compound & space group & system & functional & isochoric heat capacity [MJ/(m³ K)] \\
\hline
CaTiO3 (calcium titanium trioxide) & R-3 & at 300 K & ML-r2SCAN+rVV10 & 2.61 \\
BaSrCuSb2 & P1 & at 300 K & ML-r2SCAN+rVV10 & 1.27 \\
YAlNiO6 & P-31c & at 300 K & ML-r2SCAN & 2.75 \\
Cu3Mg(OH)6Cl2 & Pnma & at 300 K & ML-r2SCAN & 2.40 \\
Sr3Ga3TaGe2O14 & P321 & at 300 K & ML-r2SCAN & 2.32 \\
Ba6TeSe2S3 & R-3 & at 300 K & ML-r2SCAN+rVV10 & 1.13 \\
CaAu2(SeO4)4 & C2/m & at 300 K & ML-r2SCAN & 2.00 \\
Sr2CuF6 & Cmce & at 300 K & ML-r2SCAN & 2.48 \\
Rb2ScPtSeCl7 & Pnma & at 300 K & ML-r2SCAN+rVV10 & 1.43 \\
La3Sc5O12 & Ia-3d & at 300 K & ML-r2SCAN & 2.29 \\
Sr4Hf3Ti3O16 & P1 & at 300 K & ML-r2SCAN & 2.63 \\
Ba2HgWO6 & Fm-3m & at 300 K & ML-r2SCAN & 2.31 \\
Ca3As2 (tricalcium diarsenide) & R-3c & at 300 K & ML-r2SCAN & 1.28 \\
ThO2 (thorium(IV) oxide) & I4_1/amd & at 300 K & ML-r2SCAN & 2.16 \\
YNbIr2Bi2 & Pmn2_1 & at 300 K & ML-r2SCAN & 1.76 \\
Yb2Cu(SO4)2(MnO3)2 & P-1 & at 300 K & ML-r2SCAN & 2.44 \\